Task: estimate the ML-r2SCAN result for Zn₃Si₂Pt [R3̄m, #166].
Answer: ρλ along the worst axis 20.7 ×10⁻¹⁶ Ω m²

Q: What does ML-r2SCAN give for V₂Cr₁₂Co₁₅Mo [P4/mmm, #123]?
A: The ρλ along the worst axis is 21.7 ×10⁻¹⁶ Ω m².

Task: estimate the ML-r2SCAN result for Ti4MnFe3 [P4/mmm].
Answer: ρλ along the worst axis 22.5 ×10⁻¹⁶ Ω m²

Task: estimate the ML-r2SCAN result for Sc₃Cu₄Ga₄ [Immm, #71].
Answer: ρλ along the worst axis 21.2 ×10⁻¹⁶ Ω m²

Task: estimate the ML-r2SCAN result for Sr₆Ca₆Tb₃Bi₃O₂ [Cmc2₁, #36].
Answer: ρλ along the worst axis 155 ×10⁻¹⁶ Ω m²

Task: estimate the ML-r2SCAN result for HfRhSi [P6̄2c, #190].
Answer: ρλ along the worst axis 37.6 ×10⁻¹⁶ Ω m²

Q: What does ML-r2SCAN give for BaRh₅P₃ [R3̄m, #166]?
A: The ρλ along the worst axis is 35.2 ×10⁻¹⁶ Ω m².

Q: What does ML-r2SCAN give for Ta₁₅Nb [Cmmm, #65]?
A: The ρλ along the worst axis is 6.1 ×10⁻¹⁶ Ω m².

Q: What does ML-r2SCAN give for Fe₃ZnAs₄ [Pm, #6]?
A: The ρλ along the worst axis is 87 ×10⁻¹⁶ Ω m².

Q: What does ML-r2SCAN give for Al₈Fe₁₂Ni₅Pt₁₅ [C2/m, #12]?
A: The ρλ along the worst axis is 23.5 ×10⁻¹⁶ Ω m².

Task: estimate the ML-r2SCAN result for Zr₆Ag₂SnGe₃ [P6₃/mcm, #193].
Answer: ρλ along the worst axis 31.7 ×10⁻¹⁶ Ω m²

Q: What does ML-r2SCAN give for Zr3GaC2 [P-1]?
A: The ρλ along the worst axis is 55 ×10⁻¹⁶ Ω m².

Task: estimate the ML-r2SCAN result for ScTi₂Pd₃ [Cmmm, #65].
Answer: ρλ along the worst axis 17.3 ×10⁻¹⁶ Ω m²

Q: What does ML-r2SCAN give for ScAl₄InAgPt₃ [R3̄m, #166]?
A: The ρλ along the worst axis is 22.5 ×10⁻¹⁶ Ω m².

Q: What does ML-r2SCAN give for Zr₅Co₄Ni₆Ag₂Bi₃ [P3̄m1, #164]?
A: The ρλ along the worst axis is 86 ×10⁻¹⁶ Ω m².

Q: What does ML-r2SCAN give for La6In3Ge8Ir [P-3m1]?
A: The ρλ along the worst axis is 51 ×10⁻¹⁶ Ω m².

Task: estimate the ML-r2SCAN result for BeSi₃NiIrPd [Pm, #6].
Answer: ρλ along the worst axis 35.6 ×10⁻¹⁶ Ω m²

Task: estimate the ML-r2SCAN result for Sc₁₅In₉Mo₅IrW₆ [P4/mmm, #123].
Answer: ρλ along the worst axis 61 ×10⁻¹⁶ Ω m²

Q: What does ML-r2SCAN give for Ba₂Mg₃Sn₄Ge [P4̄m2, #115]?
A: The ρλ along the worst axis is 345 ×10⁻¹⁶ Ω m².

Q: What does ML-r2SCAN give for Sc5FeTa6 [Cmmm]?
A: The ρλ along the worst axis is 28.2 ×10⁻¹⁶ Ω m².

Q: What does ML-r2SCAN give for La₄Fe₂Ni₃Sn₅B₄ [P6̄2m, #189]?
A: The ρλ along the worst axis is 71 ×10⁻¹⁶ Ω m².

Q: What does ML-r2SCAN give for MnNi₆Si [P4/mmm, #123]?
A: The ρλ along the worst axis is 12.1 ×10⁻¹⁶ Ω m².

Task: estimate the ML-r2SCAN result for Mg₆Ta₄Al₃V₄Ga₃W₄ [P6₃mc, #186].
Answer: ρλ along the worst axis 65 ×10⁻¹⁶ Ω m²

Q: What does ML-r2SCAN give for Ca₂Al₄NiAs₃ [P4̄m2, #115]?
A: The ρλ along the worst axis is 147 ×10⁻¹⁶ Ω m².